Calculated results with some random noise added

Calculations on substitutional Si on the Al site paired with substitutional Ti on the Al site in aluminum nitride with approximate DFT-HSE06 yield an association energy for Si_Al^{+1} + Ti_Al^{-1} + e⁻ -> (Si_Al–Ti_Al)^{-1} (isolated defects minus complex) of 0.79 eV.

Calculations on an Al monovacancy paired with an O monovacancy in α-aluminum oxide with approximate DFT-HSE06 (remark: v_Al can rearrange into a lower defect) yield an association energy for V_Al^{-2} + V_O^{+2} -> (V_Al–V_O)^{0} (isolated defects minus complex) of 3.23 eV.

Calculations on In on Ga's site next to Zn on Ga's site in zinc-blende GaAs in F-43m with approximate DFT-HSE06 yield an association energy for neutral defects (isolated defects minus complex) of -0.11 eV.

With approximate DFT-HSE06, we obtain for substitutional F on the C site paired with Si on the C site in 4H-silicon carbide an association energy for F_C^{+1} + Si_C^{0} -> (F_C–Si_C)^{+1} (isolated defects minus complex) of 1.35 eV.

With approximate DFT-HSE06, we obtain for substitutional C on the O site paired with substitutional Sr on the Hf site in ferroelectric orthorhombic hafnia an association energy for C_O^{0} + Sr_Hf^{-2} -> (C_O–Sr_Hf)^{-2} (isolated defects minus complex) of -0.16 eV.

Calculations on substitutional Ge on the Si site paired with a Si monovacancy in α-quartz silica in P3221 with approximate DFT-HSE06 (remark: Ge_Si–v_Si can rearrange into a lower defect) yield an association energy for Ge_Si^{0} + V_Si^{0} -> (Ge_Si–V_Si)^{0} (isolated defects minus complex) of 0.49 eV.

With approximate DFT-HSE06, we obtain for Al on Zr's site next to Mg on Zr's site in monoclinic ZrO2 in P21/c (remark: the host may rearrange around Al_Zr–Mg_Zr(+2); the host may rearrange around Al_Zr(+1); the host may rearrange around Mg_Zr(+1)) an association energy for Al_Zr^{+1} + Mg_Zr^{+1} -> (Al_Zr–Mg_Zr)^{+2} (isolated defects minus complex) of 0.93 eV.

Calculations on a substitutional Au impurity paired with a substitutional Ga impurity in silicon with approximate DFT-HSE06 yield an association energy for Au_Si^{-1} + Ga_Si^{-1} -> (Au_Si–Ga_Si)^{-2} (isolated defects minus complex) of 0.32 eV.

Calculations on substitutional Mg on the Hf site paired with substitutional Sr on the Hf site in HZO in Pc (alloy in an ordered configuration) with approximate DFT-HSE06 yield an association energy for n-type limit, E_F = E_c (isolated defects minus complex) of -0.75 eV.

With approximate DFT-HSE06, we obtain for substitutional Sn on the In site paired with interstitial F in bixbyite indium(III) oxide (remark: F_i can rearrange into a lower defect) an association energy for Sn_In^{+1} + F_i^{-1} -> (Sn_In–F_i)^{0} (isolated defects minus complex) of 0.6 eV.

Calculations on substitutional Ge on the Ga site paired with substitutional Mn on the Ga site in gallium nitride with approximate DFT-HSE06 yield an association energy for Ge_Ga^{+1} + Mn_Ga^{+1} -> (Ge_Ga–Mn_Ga)^{+2} (isolated defects minus complex) of -0.3 eV.